Machine-learning estimates, not calculations

formula & method & remark & work of separation [J/m^2] \\
\hline
Pd(001) on NiGe(011) (MnP structure) & surrogate r2SCAN+rVV10 & this method has passed no lab check, and failed one on pairs that react & 3.49 \\
YNi$_2$ (110) grown on ZrRh$_3$ (111) & surrogate r2SCAN+rVV10 & - & 4.16 \\
CoGe$_2$ (110) grown on GaSb (110) & surrogate r2SCAN+rVV10 & this method failed a lab check: work of separation & 1.4 \\
LaBO$_3$ (100) grown on NaMgF$_3$ (010) & surrogate r2SCAN+rVV10 & - & 1.04 \\
TbZn (100) grown on PdCoO$_2$ (01-12) & surrogate r2SCAN+rVV10 & - & 3.81 \\
Fm-3m HfB12(111) on P-3m1 Ti2O(0001) & surrogate r2SCAN+rVV10 & - & 8.82 \\
TbZn (100) grown on Tl (0001) & surrogate r2SCAN+rVV10 & - & 2.06 \\
Be (0001)/ThO$_2$ (110) (fluorite type) & surrogate r2SCAN+rVV10 & this method failed a lab check: a work of adhesion's change between two substrates & 0.96 \\
SrPd$_2$ (110) grown on Th$_3$Sb$_4$ (110) & surrogate r2SCAN+rVV10 & this method failed a lab check: work of separation & 2.24 \\
Pm-3m BaNbO3(100) on P212121 BaGeO3(001) & surrogate r2SCAN+rVV10 & this method failed a lab check: work of separation & 1.22 \\
P21/m Nb2Se3(10-1) on Cmcm Sr2Ta2O7(010) & surrogate r2SCAN+rVV10 & this method failed a lab check: work of separation & 0.34 \\
P63/mmc Be(0001) on C2/m Pt3Si(11-1) & surrogate r2SCAN+rVV10 & - & 3.57 \\
TiRe (100) grown on Ta$_2$Si (101) & surrogate r2SCAN+rVV10 & - & 5.91 \\
Ag$_3$Sn (021) grown on TiRe (110) & surrogate r2SCAN+rVV10 & - & 3.19 \\
Ti$_5$Si$_3$ (10-11) grown on Mo$_2$B (101) & surrogate r2SCAN+rVV10 & - & 5.1 \\
Ta$_2$C (01-11) grown on Te$_2$O$_5$ (001) & surrogate r2SCAN+rVV10 & this method failed a lab check: work of separation & 3.35 \\
C2/m Ni3Sn4(001) on Pbca ZnSb(010) & surrogate r2SCAN+rVV10 & this method failed a lab check: work of separation & 1.22 \\
K (100) grown on Er$_2$O$_2$Se (0001) & surrogate r2SCAN+rVV10 & this method failed a lab check: work of separation & 0.6 \\
ScPd$_3$ (100) grown on TiO$_2$ (112) (I4$_1$/amd) & surrogate r2SCAN+rVV10 & this method failed a lab check: work of separation & 1.87 \\
PdCoO$_2$ (01-12) grown on PdSe$_2$ (001) & surrogate r2SCAN+rVV10 & this method failed a lab check: work of separation & 0.87 \\
cubic GaN (100) grown on Ho$_2$O$_2$Se (0001) & surrogate r2SCAN+rVV10 & - & 1.91 \\
ErAs (100) grown on Ni$_3$P (110) & surrogate r2SCAN+rVV10 & - & 1.98 \\
ScRh$_3$ (100) grown on PtSb (10-10) & surrogate r2SCAN+rVV10 & - & 2.88 \\
Rh (110) grown on Rb$_2$Se (110) & surrogate r2SCAN+rVV10 & this method failed a lab check: work of separation & 1.17 \\